Estimated by a model fitted to DFT

{"formula": "4H-SiC", "sg": "P63mc", "case": "Bi on C's site next to interstitial F", "xc": "estimated HSE06", "remark": "shallow levels aren't counted", "+2/+1 level, VBM-referenced [eV]": 0.42}
{"formula": "alpha-quartz SiO2", "case": "N on O's site next to interstitial Cu", "xc": "ML-predicted HSE06", "remark": "shallow levels aren't counted", "ε(+1/0) − E_V [eV]": 3.06}
{"formula": "θ-Al2O3", "sg": "C2/m", "case": "complex of a Li_Al substitution and a C_i interstitial", "xc": "ML-predicted HSE06", "remark": "shallow levels aren't counted", "transition level above valence band (+1/0) [eV]": 1.46}
{"formula": "baddeleyite-type HfO2", "case": "1NN complex of the Cr interstitial with a single Al atom replacing Hf", "xc": "estimated HSE06", "remark": "shallow levels aren't counted", "ε(+3/+2) − E_V [eV]": 1.53}
{"formula": "zinc-blende ZnSe", "case": "Cd atom occupying a Zn site beside C at a Zn site", "xc": "ML-predicted HSE06", "remark": "shallow levels aren't counted", "thermodynamic charge transition level (0/-2) from the valence band [eV]": 2.21}
{"formula": "2H-WSe2", "sg": "P63/mmc", "case": "Ga on W's site next to Nb on W's site", "xc": "ML-estimated HSE06", "remark": "shallow levels aren't counted", "thermodynamic 0/-1 level above the valence band [eV]": 0.45}
{"formula": "diamond cubic Si", "sg": "Fd-3m", "case": "S on Si's site next to interstitial vanadium (V, which isn't a vacancy)", "xc": "ML-estimated HSE06", "remark": "shallow levels aren't counted", "transition level above valence band (+2/+1) [eV]": 0.04}
{"formula": "wurtzite ZnO", "case": "single Ta atom replacing Zn adjacent to B occupying one Zn site", "xc": "ML-predicted HSE06", "remark": "shallow levels aren't counted", "transition level above valence band (+3/+2) [eV]": 1.84}
{"formula": "bixbyite Sc2O3", "case": "first-neighbour pair formed by an interstitial Be atom and the Mo-on-Sc substitution", "xc": "ML-estimated HSE06", "remark": "shallow levels aren't counted", "E(+2/+1) − E_VBM [eV]": 4.21}
{"formula": "β-Si3N4", "case": "C_N-Sb_Si pair", "xc": "ML-HSE06", "remark": "shallow levels aren't counted", "+2/+1 level, VBM-referenced [eV]": 0.43}
{"formula": "monoclinic ZrO2", "case": "1NN complex of Cu on the Zr sublattice with the Cu interstitial", "xc": "estimated HSE06", "remark": "shallow levels aren't counted", "(+2/+1) level measured from the valence band maximum [eV]": 0.75}
{"formula": "bixbyite In2O3", "sg": "Ia-3", "case": "nearest-neighbor pair of Ga in place of one In atom and Ag replacing an In atom", "xc": "ML-estimated HSE06", "remark": "shallow levels aren't counted", "energy of the +1/0 transition above the valence band top [eV]": 0.61}